Update: BeInSiO4(OH) ML-estimated dielectric constant is 7.7.
-- ML-estimated linear thermal expansion coefficient of NaVH2O4 is 25 10⁻⁶ K⁻¹
Short answer: ML-estimated band gap of Cu4Yb(SiSe3)2 is 1.4 eV.
Reminder to self: ML-estimated C12 of Mg5Sn2 = 30 gigapascals.